BiAsO4 (bismuth arsenate) (P1), (101) surface
functional: ML-r²SCAN+rVV10
ionization potential: 6.99 eV